Estimates, from a fitted model

ML-estimated band-gap energy [electron volts]:
tetragonal AgGaSe1.7S0.3 [I-42d, No. 122]: 1.9
V2Al2ErHO10: 3.3
NiInO2: 1.4
Pb2Bi2Rb2K2Se7: 0.9
In0.1Al0.9As0.05P0.95: 2.4
rhombohedral GdKSe2 [R-3m, No. 166]: 3.1
LiMgAs0.4V0.6O4: 3.5
Tl2BeCs4Se2S2: 2.2
Cu0.9Mn0.1GeO3 [Pmma]: 3.3
Ga1.9Al0.1O3: 5.1
tetragonal PbLi2BaS4 [I-42m, No. 121]: 2.1
Sn0.38Zn0.62O: 2.5
Cu3NbS2.34Se1.66: 2.3
Cs2I6RbY: 3.9
BaLaPO: 1.5
As2O9SnSr2: 4.1